Predictions of a model fitted to DFT for real and hypothetical materials.

ML-r²SCAN+rVV10 run on Ca (111)/zircon-structured ZrSiO4 (100) interface (remark: this method failed a lab check) finished: interfacial cleavage energy = 1.2 J m⁻²
ML-HSE06 on a learned potential's paths run on Sr2SnO4 (P4_122), diffusion of interstitial Sr, ion charge: 2, path: the easiest finished: E_mig = 0.4 eV
ML-DFT (r2SCAN) run on CaY2Te6 (P6/mmm) finished: plasma frequency ωp = 5.1 eV
ML-DFT (r2SCAN) run on OsHf (Pm-3m), (1 1 0) surface plane finished: vacuum work function = 4.5 eV
ML-DFT (r2SCAN) run on amorphous Ga69Si17Zn14 oxide (remark: a learned potential made the glass) finished: low-frequency dielectric constant = 10
ML-r²SCAN+rVV10 run on NbAs (001) on Ar (111) (remark: this method failed a lab check) finished: work of separation (WoS) = 0.2 J m⁻²
ML-DFT (r2SCAN) run on Sr2YBiSb (Pnma) finished: plasma frequency ωp = 1.6 eV
ML-hybrid DFT (HSE06) run on C6H6ZrN10O2Te (P-1), (0 1 -1) surface plane, from the bulk band edges finished: ionization energy = 6.1 eV
ML-r²SCAN with HSE06 band edges run on CaHfGe2O7 (C2), Al-for-Ge substitution (remark: further charges may be stable) finished: E(-/0) - E_VBM = 1.3 eV
ML-r²SCAN on a learned potential's paths run on Bi2O2Se (P4_2/n), Bi vacancy hopping, ion charge: 3, path: the easiest finished: E_mig = 1.8 eV
ML-r²SCAN+U run on Ga2SnMoO6 (C2/c) finished: hole effective mass = 5 m_e
ML-r²SCAN on a learned potential's paths run on PNi3 (P6_3/mmc), Ni vacancy hopping, path: the easiest finished: E_mig = 1.1 eV
ML-DFT (r2SCAN) run on GaHf/HfO2 stack (remark: a learned potential made the glass) finished: unrelaxed work of separation = 2.4 J m⁻²
ML-r²SCAN+rVV10 with HSE06 band edges run on film of Al (110) on ThS2 (011), coincidence cell 2 (remark: this method failed a lab check) finished: φBn = -0.1 eV
ML-r²SCAN+U run on columbite CoNb2O6 finished: CBM effective mass = 4 m_e
ML-PBEsol + spin-orbit coupling run on MnPdAs (Pnma) finished: intrinsic resistivity at 300 K = 62 uOhm cm
ML-r²SCAN+rVV10 run on bilayer Ta2Te (remark: this method failed a lab check) finished: reversible work of separation per unit interface area = 0.52 J m⁻²
ML-r²SCAN with HSE06 band edges run on LiGaTe2 (Pna21), Ga vacancy, in the growth that favours it most (remark: further charges may be stable) finished: formation energy ΔEf with the Fermi level at the center of the bandgap = 1.5 eV
ML-r²SCAN with HSE06 band edges run on BaMg2As2 (P-3m1), Y-for-Ba substitution (remark: further charges may be stable) finished: E(0/+) - E_VBM = 1.7 eV
ML-r²SCAN+rVV10 run on 1L PdSe2/NiSi2 (111) finished: unrelaxed work of separation W_sep = 1.8 J m⁻²
ML-DFT (r2SCAN) run on CaCdSe2 (Pnma) (remark: without LO-TO splitting) finished: highest optical phonon frequency at Γ = 253 cm⁻¹
ML-r²SCAN+rVV10 with HSE06 band edges run on 1L GaSe/NbC (100) (remark: this method failed a lab check) finished: φBn = 0.4 eV
ML-r²SCAN+rVV10 with HSE06 band edges run on P42/mnm RuO2(100) on P63/m Sr3GaN3(0001) (remark: this method failed a lab check) finished: φBn = 0.3 eV
ML-hybrid DFT (HSE06) run on MgSe2 (Pa-3), neutral Se vacancy, Se-rich limit finished: energy of formation = 1.3 eV
ML-r²SCAN+rVV10 with HSE06 band edges run on Bi2S3 (100) on a GaAs (100) substrate, coincidence cell 2 finished: VBO (Bi2S3 relative to GaAs) = -1.7 eV
ML-r²SCAN with hybrid band edges run on amorphous CaMgO2 on 4H-SiC (remark: a learned potential made the glass; this method failed a lab check) finished: conduction band offset (barrier for electrons) = -0.4 eV
ML-r²SCAN+rVV10 run on CdInAsTe (R3m), at a temperature of 300 K finished: lattice thermal conductivity κ_pure of isotopically pure material = 7 W/(m·K)
ML-DFT (r2SCAN) run on Hf2Au on GaN(000-1) finished: interfacial energy σ = -0.3 J m⁻²
ML-DFT (r2SCAN) run on SnV2O5 (P2_1/c), (1 1 0) surface plane, from the bulk band edges finished: ionization energy = 5.1 eV
ML-r²SCAN, quasi-harmonic to first order run on TiPtPb (F-43m) finished: mean linear thermal expansion coefficient at 300 K from r2SCAN = 8 10⁻⁶/K
ML-DFT (r2SCAN) run on NiV3S6 (P-1) finished: modulus of rigidity (G) = 46 GPa
ML-DFT (r2SCAN) run on Na2Cu(SeO4)2 (P-1) finished: high-frequency dielectric constant ε∞ = 2.8